| compound | space group | functional | remark | result |
|---|---|---|---|---|
| SnInCu4Mn2 | Pbam | ML-r²SCAN | - | formation energy 0.0 eV per atom |
| Mo4SeS7 | P63mc | ML-PBEsol+U, on the structure from r2SCAN | - | electronic permittivity 12 |
| Bi7In3Zn3Ba8S11 | P213 | ML-HSE | - | predicted band gap 1.2 eV |
| (101) calcium ferrite-type strontium scandate surface | - | ML-r²SCAN | - | surface energy 1.5 J/m² |
| Pt2Pd2Cu5Zn5 | C2/m | ML-r²SCAN | - | formation energy -0.3 eV per atom |
| Ta4BeCdO12 | P21 | ML-PBEsol+U | - | electronic permittivity 5.3 |
| Pt(111) on ζ-Fe2N-type Mo2C(111) | - | ML-r2SCAN+rVV10 | this method failed a lab check | work of separation 4.1 J/m² |
| amorphous Ge21Si31Sn17Te31 | - | ML-r2SCAN with HSE06's shift | a learned potential made the glass; this method failed a lab check | predicted Tauc gap 0.5 eV |